Machine-learning estimates, not calculations

We ran ML-HSE06 on one Sc atom in place of a host Ga atom in the first coordination shell of Zn on the In sublattice in CuAu-type InGaAs2 (an ordered alloy) and found that its defect-pair binding energy for Sc_Ga(0) + Zn_In(-1) → Sc_Ga–Zn_In(-1) is 0.03 eV.

When a complex of C replacing an O atom and In replacing a Zr atom in monoclinic ZrO2 (P21/c) is calculated with ML-HSE06 (remark: shallow levels aren't counted), the transition level above valence band (0/-3) is 3.24 eV.

When interstitially diffusing Pt, q = 0 in BeO (P63mc) (wurtzite) is calculated with ML-predicted HSE06, the energy barrier for diffusion (excluding formation) is 0.91 eV.

We ran estimated HSE06 on the Fe_Al-Ga_Al pair in wurtzite AlN and found that its defect-pair binding energy for Fe_Al(+1) + Ga_Al(0) → Fe_Al–Ga_Al(+1) is 0 eV.

We ran estimated HSE06 on a single Cr interstitial with Sr occupying one Hf site as its nearest neighbour in Hf0.5Zr0.5O2 in hafnia's polar orthorhombic form, with Hf and Zr in alternate (001) planes and found that its binding energy (positive if they attract) (Sr_Hf(-2) + Cr_i(+2) → Sr_Hf–Cr_i(0)) is 1.1 eV.

When N_S + V_S complex, q = +3 in ZnS (F-43m) (zinc-blende) is calculated with surrogate HSE06, the activation energy for migration is 1.8 eV.

When Pt migration by the interstitial mechanism in CaF2 (Fm-3m) (fluorite-type, charge +2) is calculated with surrogate HSE06, the migration barrier is 2.11 eV.

We ran ML-predicted HSE06 on a nearest-neighbor pair of Ta in place of one W atom and La at a W site in tungstenite (WS2) (P63/mmc) (remark: shallow levels aren't counted) and found that its 0/-1 level, VBM-referenced is 0.53 eV.

When Al on Zr's site next to Mo on Si's site in zircon, ZrSiO4 is calculated with surrogate HSE06 (remark: shallow levels aren't counted), the -2/-3 ionization level above the VBM is 6.42 eV.

We ran ML-predicted HSE06 on Bi migration by the interstitial mechanism in Si (Fd-3m) (diamond-cubic, charge +1) and found that its migration barrier is 1.38 eV.

When interstitial K next to interstitial Li in monoclinic HfO2 is calculated with surrogate HSE06, the binding energy with the Fermi level at the conduction band's bottom is 0.31 eV.

When Zn on Si's site next to interstitial Fe in 3C-SiC (F-43m) is calculated with estimated HSE06 (remark: shallow levels aren't counted), the +1/0 ionization level above the VBM is 0.71 eV.